# ML estimates for materials that may not exist (not calculations)

non-crystalline S₈₅Se₁₂Si₃
functional: ML-r2SCAN+rVV10
remark: a learned potential made the glass
formation energy per atom (E_form): 0.0 eV/atom

Fm3̄m TaC(100)/P2/c GdTaO₄(010)
functional: ML-r2SCAN+rVV10
remark: this method failed a lab check
work per unit area to separate the interface into two free surfaces: 0.9 J m-2

Ac₂NTe (P4/nmm, tetragonal)
functional: ML-r²SCAN
E_form: -1.5 eV/atom

junction between AlAsSb (75% Sb) and InAlAs (50% In), (001) orientation, at the in-plane lattice constant of AlAs₀.₅₅Sb₀.₄₅
functional: ML-HSE06 + spin-orbit coupling
remark: this method failed a lab check
ΔE_c (second layer relative to the first layer): -0.4 eV

Y4Sc2O9 (C2/m)
functional: ML-r²SCAN
remark: without LO-TO splitting
highest optical phonon frequency at Γ: 686 cm⁻¹

amorphous La2Si2O7 on 3C-SiC
functional: ML-r2SCAN with hybrid band edges
remark: a learned potential made the glass; this method failed a lab check
conduction-edge offset (insulator minus the semiconductor): 3.4 eV

junction between β-Al₀.₅In₀.₂₅Ga₁.₂₅O₃ and β-(Al₀.₂₅Ga₀.₇₅)₂O₃, (001) orientation, at the in-plane lattice constant of β-Al₁.₅In₀.₅O₃
functional: an ML model of a dielectric-dependent hybrid + spin-orbit coupling
remark: this method failed a lab check
ΔE_c (second layer relative to the first layer): 0.2 eV

GaSb/In0.1875Al0.8125As on InP(001)
functional: ML-HSE06 + spin-orbit coupling
remark: this method failed a lab check
ΔE_v (first layer relative to the second layer): 1.2 eV

a-SiO₂/(Mo,W)O_x/a-HfO₂ (Mo:W = 75:25 in the interlayer)
functional: ML-r²SCAN
remark: a learned potential made the glass; this method failed a lab check; the HfO2 is largely crystalline
V_th shift: -0.22 V

non-crystalline As₅₃S₂₆Se₂₁
functional: ML-r²SCAN
remark: a learned potential made the glass
static dielectric constant ε_0: 11

Pt₄Pd₃ (I4/mmm, tetragonal)
functional: ML-r²SCAN
E_form: 0.0 eV/atom

R-3m NaRhO2(0001) on P21/m ZrSe3(001)
functional: ML-r2SCAN+rVV10 with HSE06 band edges
ΔE_v (film relative to the substrate): -0.4 eV